Estimates, from a fitted model

# ML-estimated enthalpy of formation from the elements [eV/atom]
Cu₃O | -0.35
Cu₈GeTe₆ | -0.14
PrOF | -4.16
Tl(AgTe)₂ | -0.16
LaAl0.2Ni4.8 | -0.28
Fe₂PdSCl₆ | -0.85
HoB | -0.56
MgH₂Br₂O | -1.49